Estimates, from a fitted model

# ML-estimated static dielectric constant; ML-estimated band gap E_g [electron volts]; ML-estimated Debye temperature [K]; ML-estimated heat conductivity [W/(m K)]
Ca4Sb2O9 | 11.6 4.47 520 4.53
FeSn2MoS6 (iron tin molybdenum sulfide) | 19.7 0.81 250 1.60
YbGd3Zn4O10 (ytterbium gadolinium zinc oxide) (Cm, #8) | 15.6 3.48 400 3.57
Ca4PdO6 (calcium palladium oxide) (R-3c, #167) | 14.1 2.18 480 2.38
PbZr0.11Ti0.89O3 (lead zirconium titanium oxide) | 117 3.72 310 1.94
Zn3(PSe4)2 | 10.0 2.23 220 1.67
AgGa0.85Al0.15S2 (silver gallium aluminum sulfide) | 8.4 2.78 260 0.83
Ta3Ti3InBi4O21 | 117 3.34 370 1.28
Al0.85Ga0.15PO4 | 4.84 7.94 480 3.09
NaEu2Sb3O11 (Pn-3, #201) | 14.7 3.22 440 3.65
Ca5Nb2Cl2O9 | 11.6 4.26 410 2.62
BaLi6O6Ti | 14.8 4.42 580 1.96
BaCaRu2O6 (barium calcium ruthenium oxide) | 29.8 0.28 410 2.46
Dy12O20Si (I23, #197) | 16.1 5.78 410 2.70
CaCo0.92Al0.1552Ga0.0048Si1.92O6 | 8.4 3.96 610 3.93
Cd4Zn3Si3SO12 | 7.8 3.96 350 2.92